Q: What does ML-r²SCAN give for Mo4Fe10AlB4 (P-4m2)?
A: The modulus of elasticity in tension is 291 GPa.

Task: estimate the ML-r²SCAN result for ordered Ba₀.₅Ca₀.₅TiZnCu (Imma, #74).
Answer: absorptive part ε_2 of the complex permittivity for 633 nm light 15.4

Q: What does ML-r²SCAN give for Au2MnSb (P4/mmm)?
A: The maximum plasma frequency is 5.64 eV.

Task: estimate the ML-r²SCAN result for Ti₂Ir₆B (Pmc2₁, #26).
Answer: bandgap calculated with spin–orbit coupling (SOC) 0.00 eV

Q: What does ML-r²SCAN+rVV10 shifted to the HSE06 gap give for LuBr₃ (R3̄, #148)?
A: The refractive index perpendicular to the c axis at 589 nm is 1.95.

Task: estimate the ML-r²SCAN result for Sc₂Ru₅ZnSi₂ (P2₁/m, #11).
Answer: Poisson's ratio σ 0.313

Q: What does ML-r²SCAN with HSE06 band edges give for an oxygen interstitial (Oᵢ) in wakefieldite (YVO₄) (growth conditions giving the lowest defect formation energy) (remark: further charges may be stable)?
A: The defect formation energy of the +2 charge state for E_F at the valence band edge is 1.13 eV.

Task: estimate the ML-r²SCAN+rVV10 result for Sc4InSb (P4/mmm).
Answer: imaginary part of the dielectric constant due to interband transitions at 5 eV 8.40